All results below come from a machine-learned surrogate that estimates what the named method would give; none is a calculation or measurement. Some random noise has been added.

The short answer is that the ML-r2SCAN+rVV10 work of adhesion (energy per area to part the interface into relaxed surfaces, leaving the impurity where the energy is lower) for the K (110)/LaB$_{6}$ (111) stack with 12.8 H atoms per square nanometre between the layers (remark: this method has passed no lab check, and failed one on pairs that react) is 0.8 J/m2.
Evaluating the E_bind (neutral defects, isolated defects minus complex) for the Ni-Li pair (Niᵢ–Liᵢ) in diamond (C) with ML-HSE06 hybrid DFT gives 2.60 eV.
At the ML-r2SCAN meta-GGA level, the dopant segregation energy for VN on Si (110) with a single Pd interstitial at the interface (remark: an idealized interface) is about -0.9 eV.
Here the segregation energy (final minus initial energy as the dopant leaves the semiconductor interior for the best interface site) for S at a site normally held by Si at the a-In$_{0.8}$Nb$_{0.2}$O$_{1.7}$/Si (001) interface (remark: an idealized interface; a learned potential made the glass) is given by ML-r2SCAN meta-GGA as about -1.2 eV.
At the ML-r2SCAN meta-GGA level, the energy of segregation (dopant at the optimal interface site minus dopant in the semiconductor) for a single S interstitial at the junction of TiIr and Si (110) (remark: an idealized interface) is about -1.3 eV.
Question: For substitutional vanadium on the silicon site complexed with substitutional phosphorus on the oxygen site in hafnon (hafnium silicate), what is the binding energy of the complex (neutral defects, isolated defects minus complex) in ML-HSE06 hybrid DFT? Answer: 4.70 eV.
The relaxed film-substrate work of separation for the interface between Au (111) and Si-terminated La$_{2}$SiO$_{5}$ (010) containing an amount of Si equivalent to 0.18 ML (remark: this method failed a lab check: a work of adhesion's change between two substrates), according to ML-r2SCAN+rVV10, is 1.00 J/m2.
In the ML-HSE06 hybrid DFT description of a defect pair of substitutional Mg and substitutional Cr in diamond cubic Si (Fd-3m, No. 227), the Eb (positive if bound) for neutral pair from neutral constituents is 1.1 eV.
The ML-HSE06 hybrid DFT prediction for the sequential binding energy (energy with which the preformed neutral cluster holds one further neutral interstitial) of the C_i defect bound to a vacancy decorated with three Be on adjacent substitutional sites in α-Ge is 4.6 eV.
Entry for the Fe (110)/HfC (001) stack with 4.0 Ti atoms per square nanometre between the layers (remark: this method has passed no lab check, and failed one on pairs that react): ML-r2SCAN+rVV10 relaxed film-substrate work of separation = 2.9 J/m2.
ML-HSE06 hybrid DFT complex binding energy for neutral pair from neutral constituents (> 0 is attractive) for Mo on Ge's site next to interstitial S in diamond-cubic Ge (Fd-3m): 1.4 eV.
Result for the W (110)/Si-terminated Ti$_{3}$SiC$_{2}$ (0001) interface with Cl at a dose of 4.9e14 cm^-2 (remark: this method has passed no lab check, and failed one on pairs that react), ML-r2SCAN+rVV10 level, relaxed work of separation (cost per unit area of detaching the film, with the impurity on the more favourable face): 1.6 J/m2.
Entry for the H-Li pair (H_{i}–Li_{Ti}) in anatase TiO2: ML-HSE06 hybrid DFT binding energy Eb (positive means attraction) for neutral pair from neutral constituents = about 3.22 eV.
Modelling Ca (fcc) on SiGe (110) with a single Ni interstitial at the interface (remark: an idealized interface) with ML-r2SCAN meta-GGA, one finds that the segregation energy (minimum dopant energy over interface sites minus its energy within the semiconductor) is about -1.5 eV.
The ML-r2SCAN meta-GGA result for the work of separation after relaxation of an interface holding B at an areal density of 3.7 nm^-2 between Na (110) and Sc$_{2}$O$_{3}$ (110) (remark: not checked against measurements) is 0.5 J/m2.
